Machine-learned estimates follow: all values approximate what the named method would give, and none is a calculation or measurement. Some random noise has been added.

With the surrogate r2SCAN functional, the segregation energy (minimum dopant energy over interface sites minus its energy within the semiconductor) for interstitial Zn at the junction of ZrVSi (relaxed from COD 9008332) and Si(001) (remark: an idealized interface) works out to about -0.5 eV.
Estimated segregation energy (best interface site versus semiconductor bulk, negative values favour pile-up) for the Cr_i defect where Ca5Si3 (relaxed from COD 1525743) meets Ge(001) (remark: an idealized interface) (surrogate r2SCAN): -1.8 eV.
Going by surrogate r2SCAN, the interfacial segregation energy (energy at the preferred interface site, taking the semiconductor interior as zero) for the Ge-on-Si substitution at the plane of contact between Yb3Ge5 (AlB2 type with ordered vacancies) and Si(111) (remark: an idealized interface) should be 0.1 eV.
Question: For the V3Sn (relaxed from COD 1540204)/Si(111) interface with a single Sn atom replacing Si (remark: an idealized interface), what is the segregation energy (best interface site versus semiconductor bulk, negative values favour pile-up) in surrogate r2SCAN? Answer: about -0.3 eV.
Here the segregation energy (dopant energy at the best interface site minus that inside the semiconductor) for Zr5Si3 on Ge(110) with the N interstitial at the interface (remark: an idealized interface) is given by surrogate r2SCAN as about -2.53 eV.
Going by surrogate r2SCAN, the segregation energy (dopant energy at the best interface site minus that inside the semiconductor) for one Ru atom in an interstitial position sitting between the Ga film and the Si(001) surface (remark: an idealized interface) should be about -1.6 eV.
According to surrogate r2SCAN, the minimum segregation energy (interface minus semiconductor interior, at the most favourable site) for Al at an interstitial site at the plane of contact between amorphous Al2O3 and Si(001) (remark: an idealized interface; a learned potential made the glass) equals -1.81 eV.
Turning to an extra O atom between lattice sites at the plane of contact between Zr3Ga2 and Si(001) (remark: an idealized interface), the surrogate r2SCAN interface segregation energy (lowest-energy interface site minus semiconductor bulk site) amounts to -2.5 eV.
Density functional theory with surrogate r2SCAN puts the segregation energy (dopant energy at the best interface site minus that inside the semiconductor) for the La2Ni3/Si(001) interface with Be on a host lattice site (remark: an idealized interface) at -1.4 eV.
The segregation energy (energy change on moving the dopant from inside the semiconductor to its most stable interface site) that surrogate r2SCAN assigns to the Li interstitial located at the Si(111)/Zr2Si (relaxed from COD 2310931) boundary (remark: an idealized interface) is -0.3 eV.
Based on surrogate r2SCAN, the best-site segregation energy (interface minus semiconductor interior) for an interface between Ni2Ge (Co2Si type) and Ge(110) containing one Bi atom in place of a host Ge atom (remark: an idealized interface) is estimated at about -1.3 eV.
For the Ti2In5/Si(001) interface with S substituting for Si (remark: an idealized interface), the surrogate r2SCAN interface segregation energy (referenced to the dopant inside the semiconductor, negative if the best interface site attracts it) is -3.1 eV.
